# Values estimated by a neural network for real and hypothetical materials (not simulated directly)

* ZrTi2As (No. 63): ML-HSE06 estimated band-gap energy 0.00 eV